README: all listed values are machine-learned estimates of what the stated method would give and should not be cited as calculations or measurements. Some random noise has been added.

At the estimated r2SCAN meta-GGA level, the segregation energy (negative when the best interface site is more stable than a site inside the semiconductor) for the a-In0.9P0.1O1.6/Si (001) heterointerface hosting one Li atom in an interstitial position (remark: an idealized interface; a learned potential made the glass) is -2.68 eV.
For reference, the estimated HSE06 hybrid DFT binding energy of the complex (neutral pair from neutral constituents, isolated defects minus complex) for a nearest-neighbor Niᵢ–V_Si pair in zinc-blende SiGe (F4̄3m, an ordered alloy) is about 2.7 eV.
The estimated HSE06 hybrid DFT data give the binding energy (positive if they attract) (between neutral defects) for the Ru–Pt complex (Ruᵢ–Ptᵢ) in germanium (Ge) as about 1.3 eV.
Result for Rh (001)/spinel-type MgGa2O4 (001) with Cl at a dose of 2.9e14 cm^-2 between film and substrate (remark: this method failed a lab check: a work of adhesion's change between two substrates), estimated r²SCAN+rVV10 level, relaxed work of adhesion: 0.3 J/m2.
In the case of the Zn-on-Si substitution at the boundary between Si (001) and a film of TaRh3 (remark: an idealized interface), the bulk-to-interface transfer energy (dopant energy at the best interface site minus that in the semiconductor) from estimated r2SCAN meta-GGA is -1.8 eV.
In the estimated HSE06 hybrid DFT description of the Mg_Si–Mn_i pair in beta-Si3N4, the association energy (neutral defects, energy released on pairing) is about 4.7 eV.
In the case of the Cuᵢ-F_O associate in rutile GeO₂, the binding energy of the complex (positive if bound) for neutral defects from estimated HSE06 hybrid DFT is about -0.02 eV.
When the Cu (111)/anti-anatase-type Mo2N (001) boundary decorated with 12.0 H atoms per square nanometre (remark: this method has passed no lab check, and failed one on pairs that react) is treated with estimated r²SCAN+rVV10, the interfacial work of separation is about 2.2 J/m2.
For the Pb (111)-on-B-terminated aluminium diboride-type TaB2 (0001) interface carrying 0.57 ML of N (remark: not checked against measurements), the interfacial work of separation at the estimated r2SCAN meta-GGA level of theory is about 0.86 J/m2.
The predicted binding energy (positive if they attract) (between neutral defects) for the Br_Ge–P_Ge pair in diamond-cubic Ge, using estimated HSE06 hybrid DFT, is 1.8 eV.
The pair binding energy for neutral defects (positive means attraction) that estimated HSE06 hybrid DFT assigns to interstitial oxygen adjacent to a niobium interstitial (O_{i}–Nb_{i}) in MgO (Fm-3m) is 6.2 eV.
For Ti (0001) bonded to niobium monoxide-type NbO (110) with F at 1.05 monolayer coverage in between (remark: not checked against measurements), estimated r2SCAN meta-GGA gives the relaxed film-substrate work of separation as 0.7 J/m2.
The predicted binding energy E$_{b}$ for neutral pair from neutral constituents (positive = bound) for Ca on Ge's site next to Co on Ge's site in zinc-blende SiGe (F-43m, an ordered alloy), using estimated HSE06 hybrid DFT, is about 1.03 eV.
The estimated HSE06 hybrid DFT pairing energy (positive = bound) for neutral defects for As on Zn's site next to interstitial F in ZnTe (F-43m) is 2.42 eV.
Turning to the Mo–C complex (Mo_i–C_i) in diamond-cubic Ge (Fd-3m, #227), the estimated HSE06 hybrid DFT binding energy (neutral pair from neutral constituents, energy released on pairing) amounts to 1.77 eV.
The value we adopt for the estimated HSE06 hybrid DFT overall cluster binding energy (all species neutral, positive when more stable than the fully separated parts) of a vacancy with one Se and three Be on neighbouring lattice sites in Si (elemental silicon) is 7.7 eV.
